Ca2SeI2 in R-3m / ML-r²SCAN shifted to the HSE06 gap / efficiency of an ideal solar cell 0.5 μm thick by direct absorption: 0.0 %
CuFeMnSe3 in P21/m / ML-r²SCAN+rVV10 / spin polarisation at Fermi level: 77 %